Compound, Space group, Theory, Reflectance at 633 nm [%]
Co₃Zn₁₆MnC₂₀, P4/mmm, ML-r²SCAN, 38.7
Co₅Mn, Cmmm, ML-r²SCAN, 58.6
Mg3Rh2SnIn3, P-62m, ML-r²SCAN, 57.2
Pd8ZnSi2, C2/m, ML-r²SCAN, 58.8
Sn₂Sc₂Ba₂O, I4/mmm, ML-r²SCAN, 39.0
MoVPt, Imma, ML-r²SCAN, 63.7
CuGe₄, P4̄m2, ML-r2SCAN+rVV10, 52.0
Ir₂CrTi₃, Cmmm, ML-r²SCAN, 62.7
CaV₄C₂Te, Fmmm, ML-r²SCAN, 48.4
Ca3Sc8Al2Zn27, P63mc, ML-r²SCAN, 61.4
ZnAu₄Y₂Si₃, P4̄m2, ML-r²SCAN, 45.9
Zn₄Nb₃Ti₃TaLa, C2, ML-r²SCAN, 59.2